amorphous Sr59Si41 oxynitride with 22% N; an ML model of a learned potential; mass density (ρ): 3.89 g/cc
amorphous gallium-arsenic-tellurium-selenium (5 at.% Ga, 15 at.% As, 67 at.% Te and 13 at.% Se); an ML model of a learned potential; mass density (ρ): 5.43 g/cc
a-Si$_{24.6}$Ta$_{7.8}$Al$_{3.2}$O$_{45.7}$N$_{18.7}$; an ML model of a learned potential; mass density (ρ): 3.82 g/cc
a-Si$_{32}$Y$_{3.6}$O$_{54.8}$N$_{9.7}$; an ML model of a learned potential; mass density (ρ): 2.64 g/cc
a-Mg$_{15.9}$Si$_{12.6}$Al$_{12.2}$O$_{59.3}$; an ML model of a learned potential; mass density (ρ): 2.70 g/cc
a-Si$_{28.3}$La$_{8}$Ti$_{1.9}$O$_{40.1}$N$_{21.6}$; an ML model of a learned potential; mass density (ρ): 3.62 g/cc
amorphous Ge40Se46Te14; an ML model of a learned potential; mass density (ρ): 4.60 g/cc
a-Si$_{31}$Al$_{2}$Mg$_{1}$O$_{66}$; an ML model of a learned potential; mass density (ρ): 2.21 g/cc
a-Mg$_{29.2}$Si$_{8.5}$Ta$_{4.7}$O$_{57.7}$; an ML model of a learned potential; mass density (ρ): 3.78 g/cc
a-Sr$_{25.7}$Ge$_{17.8}$O$_{46.9}$N$_{9.6}$; an ML model of a learned potential; mass density (ρ): 4.29 g/cc
amorphous antimony-tellurium-selenium-sulfur (27 at.% Sb, 30 at.% Te, 8 at.% Se and 35 at.% S); an ML model of a learned potential; mass density (ρ): 4.83 g/cc
a-Si$_{27.6}$Ta$_{4.9}$O$_{67.5}$; an ML model of a learned potential; mass density (ρ): 2.93 g/cc
a-Ge$_{29.9}$Ta$_{6.6}$O$_{38.1}$N$_{25.4}$; an ML model of a learned potential; mass density (ρ): 4.80 g/cc
amorphous Si44Ta38Sc18 oxide; an ML model of a learned potential; mass density (ρ): 4.44 g/cc
amorphous gallium-antimony-tellurium-selenium (12 at.% Ga, 29 at.% Sb, 26 at.% Te and 33 at.% Se); an ML model of a learned potential; mass density (ρ): 5.41 g/cc
amorphous As80Ta20 oxynitride with 28% N; an ML model of a learned potential; mass density (ρ): 4.87 g/cc